Estimated by a model fitted to DFT

{"formula": "zinc blende gallium(III) arsenide", "sg": "No. 216", "case": "vacancy-assisted diffusion of substitutional phosphorus on arsenic sites, charge state -3", "xc": "ML-estimated hybrid DFT (HSE06)", "migration barrier [eV]": 2.71}
{"formula": "rhombohedral yttrium oxide fluoride", "sg": "No. 166", "case": "interstitial sodium (Na_i) diffusion, charge state +1", "xc": "ML-estimated DFT (r2SCAN)", "migration barrier [eV]": 1.4}
{"formula": "SiC", "sg": "P63mc", "case": "Sc migration by the vacancy mechanism, 4H, on C's site, paired with a vacancy of C, charge -2", "xc": "ML-predicted hybrid DFT (HSE06)", "migration barrier [eV]": 4.24}
{"formula": "CaF2", "sg": "Fm-3m", "case": "Al migration by the interstitial mechanism, fluorite-type, charge -1", "xc": "surrogate DFT (r2SCAN)", "migration barrier [eV]": 0.94}